# Properties predicted by machine learning for real and hypothetical materials (not first-principles results)

We ran ML-r²SCAN+rVV10 on Sr3Rh2Sb3 (space group Cmcm) and found that its shear modulus is 32.0 GPa.
We ran ML-DFT-r2SCAN on the (021) surface of Ca2InGa2 (space group Cmmm) and found that its electron work function is 3.26 eV.
We ran ML-DFT-r2SCAN on Hf<sub>2</sub>Ti<sub>3</sub>GaC<sub>2</sub> (space group C2/m, #12) and found that its intraband plasma frequency is 3.12 eV.
When CoZr<sub>3</sub>Se<sub>6</sub> (space group Pc, #7) is calculated with ML-DFT-r2SCAN, the predicted VBM–CBM gap is 0.00 eV.
When the (310) surface plane of LiY<sub>3</sub>C (space group Pm-3m, #221) is calculated with ML-DFT-r2SCAN, the electron work function is 2.88 eV.
When amorphous Y<sub>0.49</sub>Al<sub>0.26</sub>Hf<sub>0.25</sub>O<sub>1.625</sub> is calculated with ML-r²SCAN with HSE06's shift (remark: a learned potential made the glass; this method failed a lab check), the predicted Tauc gap is 5.62 eV.
When Cs<sub>2</sub>Nb<sub>2</sub>In<sub>3</sub>Te<sub>6</sub>Br<sub>9</sub> (space group C2, #5) is calculated with ML-r²SCAN+rVV10, the formation energy per atom is -0.98 eV per atom.
When amorphous As<sub>0.17</sub>Te<sub>0.22</sub>Se<sub>0.4</sub>S<sub>0.21</sub> is calculated with ML-r²SCAN+rVV10 (remark: a learned potential made the glass), the dens. is 4.33 g/cm3.
When a ZrTe<sub>3</sub>(001) (P2<sub>1</sub>/m)/ZnO(11-20) (P6<sub>3</sub>mc) stack is calculated with ML-r²SCAN+rVV10 with HSE06 band edges (remark: this method failed a lab check), the n-type Schottky barrier is 1.10 eV.
We ran ML-DFT-r2SCAN on BaGd<sub>2</sub>SnO<sub>6</sub> (space group R3, #146) and found that its electronic part of the relative permittivity (ε<sub>el</sub>) is 4.05.
We ran ML-r²SCAN+rVV10 on SrCdInH<sub>5</sub> (space group C2/c, #15) and found that its predicted VBM–CBM gap is 1.82 eV.
We ran ML-r²SCAN+rVV10 on Pt<sub>3</sub>Sn(111) on top of MoB(112) (α-MoB type) (remark: this method failed a lab check) and found that its work of interfacial separation per unit area is 3.51 J m⁻².
We ran ML-r²SCAN with HSE06 band edges on O on N's site in Ge3N4 (space group P31c) (in the growth that favours it most) (remark: further charges may be stable) and found that its formation energy with the Fermi level at midgap is 0.96 eV.
We ran ML-r²SCAN+rVV10 with HSE06 band edges on cubic BP (100) on top of orthorhombic Ag2BaSnSe4 (001) and found that its valence band step from Ag<sub>2</sub>BaSnSe<sub>4</sub> to BP is -0.74 eV.
We ran ML-r²SCAN+rVV10 on Sr(111) on KBr(110) (rock salt structure) (remark: this method failed a lab check) and found that its work of interfacial separation per unit area is 0.31 J m⁻².
We ran ML-r²SCAN+rVV10 on R32 Ni3Se2(11-20) on Pm-3m BaSnO3(100) (remark: this method failed a lab check) and found that its interface separation energy is 1.36 J m⁻².
When Nb(111) (Im-3m) deposited on LaYO<sub>3</sub>(110) (Pnma) is calculated with ML-r²SCAN+rVV10 (remark: this method failed a lab check), the interface separation energy is 1.98 J m⁻².
When Li<sub>4</sub>Ca<sub>3</sub>Sn<sub>2</sub>N<sub>6</sub> (space group C2/m, #12) (calculated at 300 K) is calculated with ML-DFT-r2SCAN, the κ<sub>L</sub> (isotopically pure) is 3.7 W/(m K).
When the In<sub>0.25</sub>Ga<sub>0.75</sub>As/AlAs<sub>0.5</sub>Sb<sub>0.5</sub> heterojunction, (110) orientation, at the in-plane lattice constant of InAs is calculated with ML-HSE06+SOC (remark: this method failed a lab check), the valence band step from AlAs<sub>0.5</sub>Sb<sub>0.5</sub> to In<sub>0.25</sub>Ga<sub>0.75</sub>As is 0.21 eV.
We ran ML-r²SCAN with HSE06 band edges on CaAu<sub>5</sub>/Si(111), with Sr segregation (remark: this method failed a lab check) and found that its n-type Schottky barrier is 0.59 eV.
We ran an ML model of the study of adsorption in HSE06 (starting from r²SCAN+rVV10's structures) on the (011) surface plane of PbYb<sub>2</sub>Se<sub>4</sub> (space group Pnma, #62) and found that its ΔE<sub>ads</sub>(CO) at the HSE06 level is -0.39 eV.
When a Pd<sub>20</sub>Te<sub>7</sub>(10-11) (R-3)/AlAs(110) (F-43m) stack is calculated with ML-r²SCAN+rVV10 with HSE06 band edges (remark: this method failed a lab check), the n-type Schottky barrier is 0.98 eV.
We ran ML-r²SCAN with HSE06 band edges on V2C on O-terminated diamond(001) (remark: this method failed a lab check) and found that its n-type Schottky barrier is 3.28 eV.
We ran ML-DFT-PBEsol on H<sub>21</sub>C<sub>19</sub>N<sub>2</sub>O<sub>4</sub> (space group P1, #1) (remark: without LO-TO splitting) and found that its top zone-centre optical mode is 3306 cm⁻¹.